Surrogate-model predictions

* 4H-SiC, Cl on the C site paired with a C vacancy, q = -1: ML-predicted r2SCAN rate-limiting migration barrier 3.9 eV
* bixbyite Y2O3, interstitial Se, q = -2: estimated r2SCAN long-range migration barrier 1.62 eV
* Ga2O3, interstitially diffusing W in charge state +2, β-phase: ML-r2SCAN activation energy for migration 1.28 eV
* Si2N2O in Cmc21, interstitial Mo diffusion, orthorhombic, charge +1: estimated HSE06 energy barrier for diffusion (excluding formation) 0.55 eV
* SiO2, Se(O) diffusing via V(O) [+2], α-quartz: ML-estimated r2SCAN diffusion barrier 3.94 eV